Values estimated by a neural network for possibly hypothetical materials (not calculations):

With ML-r2SCAN+rVV10 with HSE06 band edges, we obtain for Pm3̄m KMgF₃(100) with a Fm3̄m TiN(100) overlayer (remark: this method failed a lab check) an electron barrier of 2.50 eV.
With ML-r2SCAN, we obtain for Li₃OI (space group Pm3̄m) a hole mass of 1.42 m_e.
Calculations on the (001) surface plane of MgEr₂O₄ (space group Pnma) (from the bulk band edges) with ML-HSE06 (remark: 4f levels left out) yield an ionization potential of 7.10 eV.
With ML-r2SCAN+rVV10, we obtain for K2Zn3SiAs4 (space group P1) a mean lattice thermal conductivity with one isotope of each element at 300 K by the Boltzmann equation in r2SCAN of 1.33 W/(m K).
With ML-r2SCAN, we obtain for CdS(0001) covered by C₄₉-TiSi₂ an interface energy of -0.10 J/m².
With ML-HSE06 on a learned potential's paths, we obtain for vacancy-mediated S self-diffusion in Cs₆RbS (space group C2/c) (ion charge: -2, path: the easiest) a migration barrier of 1.09 eV.
With ML-r2SCAN, we obtain for Hf₈Si (space group I4/mmm) a plasma frequency of 3.05 eV.
Calculations on glassy tantalum silicon lanthanum oxide (Ta₀.₈₂Si₀.₀₉La₀.₀₉O₂.₃₆₅) with ML-r2SCAN (remark: a learned potential made the glass) yield a static dielectric constant of 17.2.
With ML-HSE06, we obtain for the (10-1) surface of BaP(O2)2 (space group C2) (from the bulk band edges) an ionization potential of 7.91 eV.
With ML-HSE06, we obtain for Cd₃CoBi₂ (space group Pnma) a predicted band gap of 0.00 eV.
With ML-r2SCAN+U, we obtain for Fr₂LiMnO₄ (space group Cmc2₁) (evaluated at temperature T = 300 K) an isotopically pure lattice thermal conductivity of 0.97 W/(m K).
Calculations on Na₃Bi₂InS₆ (space group C2/m) (temperature: 300) with ML-r2SCAN+rVV10 yield a mean lattice thermal conductivity with one isotope of each element at 300 K by the Boltzmann equation in r2SCAN of 1.47 W/(m K).